## Ba3GeC2 (P4/ncc)
ML-r²SCAN results
modulus of rigidity (G): 14.6 GPa

## CuNi2LaB (P4mm)
ML-r²SCAN results
modulus of rigidity (G): 42.6 GPa